The numbers that follow are not calculations or measurements: all are machine-learned estimates of what the specified method would give. Some random noise has been added.

Method: estimated r2SCAN+rVV10; property: relaxed adhesion energy (work per area to split the interface, minimized over which surface keeps the impurity); structure: the Cu3Au(111)/Al-ended 211 MAX-type Ti2AlN(0001) stack with 11.1 atoms/nm² of Ti between the layers (remark: this method has passed no lab check, and failed one on pairs that react); value: about 3.7 J/m².
We consider the S_O substitutional defect with Pd substituting for Si as its nearest neighbour in hafnon, HfSiO4 (remark: all defects neutral), for which the estimated HSE06 pair binding energy is about 2.2 eV.
Property: binding energy (neutral pair relative to its separate neutral parts, positive if bound); system: substitutional C on the Al site directly beside the Mn_Al substitutional defect in θ-Al2O3; estimated HSE06 value: about 1.5 eV.
Entry for a pair of adjacent defects in InGaAs2 (P-4m2) comprising a single Ba atom replacing Ga and Br substituting for As (remark: all defects neutral): estimated HSE06 pair binding energy = 2.1 eV.
At the estimated HSE06 level, the neutral-pair binding energy for interstitial Fe next to the Ta interstitial in zircon, ZrSiO4 is 0.2 eV.
Within the estimated r2SCAN approximation, the segregation energy (final minus initial energy as the dopant leaves the semiconductor interior for the best interface site) for the W_i defect at the buried interface of VPt3-covered SiGe(001) (remark: an idealized interface) takes the value about -2.85 eV.
When a single O interstitial adjacent to an extra W atom between lattice sites in BeO (P63mc) is treated with estimated HSE06, the binding energy (cost of moving the two defects far apart, all species neutral) is about 6.3 eV.
With the estimated r2SCAN functional, the dopant segregation energy (positive if the dopant prefers the semiconductor interior to every interface site) for Ag at an interstitial site placed at the amorphous Dy0.9Si0.1O1.55-on-SiGe(001) interface (remark: an idealized interface; a learned potential made the glass) works out to -2.1 eV.
